Bi12Fe8Sn7Zr21 (Fm-3m) was studied in ML-r²SCAN, where its E_form equals -0.39 eV atom⁻¹.

C11H15N3O6S (P21) was studied in ML-HSE06, where its predicted energy gap equals 4.42 eV.